ML estimates for real and hypothetical materials (not calculations)

ML-r²SCAN+rVV10 run on amorphous Ge78H10O5Si7 at 2.341 g/cm³ (remark: a learned potential made the glass) finished: Young's modulus = 95 GPa
ML-r²SCAN run on amorphous Pd76W15Mo9 (remark: a learned potential made the glass; the modulus is about 15% above a fully relaxed glass's) finished: Young's modulus = 108 GPa
ML-r²SCAN run on Ta2AlC/silicon(110) Schottky junction, with Li segregation finished: interface energy = 0.43 J/m²
ML-r²SCAN+rVV10 run on SnGe3Te4 (space group Cmmm) finished: bulk modulus = 51.1 GPa
ML-HSE06 + SOC run on aluminum antimonide/CdxMg1−xSe (x = 0.4375) heterojunction on a (001) Zn0.3125Cd0.6875Se substrate (remark: this method failed a lab check) finished: electron barrier from the first layer into the second = -0.65 eV
ML-r²SCAN+rVV10 with HSE06 band edges run on monolayer MoSe2 on IrO2(110) (remark: this method failed a lab check) finished: electron barrier = 1.53 eV
ML-HSE run on LaY4Ga3Ag2H (space group P1, No. 1) finished: predicted band gap = 0.00 eV
ML-r²SCAN+rVV10 with HSE06 band edges run on cubic Ti3AlN(100) deposited on rhombohedral LiRhO2(0001) (remark: this method failed a lab check) finished: electron barrier = 1.00 eV
ML-r²SCAN run on amorphous Co74B26 oxynitride with 67% N (remark: a learned potential made the glass) finished: static dielectric constant = 14.2
ML-r²SCAN with HSE06's shift run on amorphous 65.2MgO–24.3SiO2–10.5B2O3 (mol%) (remark: a learned potential made the glass; this method failed a lab check) finished: predicted Tauc gap = 5.65 eV
ML-r²SCAN run on amorphous 93.6SiO2–6.4Ta2O5 (mol%) (remark: a learned potential made the glass) finished: predicted gap with tail states = 4.57 eV
ML-HSE run on Mo3BrF11 (space group C222_1, No. 20), (010)-oriented surface, from the bulk band edges finished: ionization energy = 7.98 eV
ML-HSE06 + SOC run on indium arsenide/In0.375Al0.625As0.75Sb0.25 heterojunction on a (001) In0.875Al0.125P substrate (remark: this method failed a lab check) finished: electron barrier from the first layer into the second = 0.95 eV
ML-r²SCAN with HSE06 band edges run on ScPd/3C-SiC(110) Schottky junction (remark: this method failed a lab check) finished: electron barrier = 0.64 eV
ML-r²SCAN+rVV10 with HSE06 band edges run on tin monosulfide monolayer/niobium nitride (100) interface (remark: this method failed a lab check) finished: electron barrier = 0.53 eV
ML-r²SCAN with HSE06 band edges run on Cr3Ga/α-Ga2O3(0001) Schottky junction (remark: this method failed a lab check) finished: electron barrier = 1.01 eV
ML-r²SCAN run on Sm3ThN4 (space group Cmmm, No. 65), neutral missing N atom (VN), N-rich finished: formation energy = 3.93 eV
ML-GGA-PBEsol run on Mn2TiSi (space group P-421m) finished: bulk modulus = 219 GPa
ML-r²SCAN run on Sc5CoNi4 (space group P4/mmm, No. 123), (110)-oriented surface finished: adsorption energy of O by r2SCAN = -2.74 eV
ML-r²SCAN+rVV10 run on CdIn4P4Te (space group R3m, No. 160), (11-20)-oriented surface, from the bulk band edges finished: ionization energy = 5.06 eV
ML-r²SCAN run on amorphous SiO2/HfO2 with an oxide layer of 50% Al and 50% Sc, at 3.6×10¹⁴ cations/cm² (remark: a learned potential made the glass; this method failed a lab check; the HfO2 is largely crystalline) finished: threshold shift = -0.018 V
ML-r²SCANh run on RaCa3Ti4O12 (space group P4/mmm, No. 123) (remark: without LO-TO splitting) finished: highest zone-center phonon = 834 cm⁻¹
ML-r²SCAN run on TmRhSe3 (space group P2_1/m, No. 11) finished: bulk modulus = 68 GPa
ML-r²SCAN run on Li2CuO2 (space group Immm, No. 71) finished: electron effective mass = 3.6 electron masses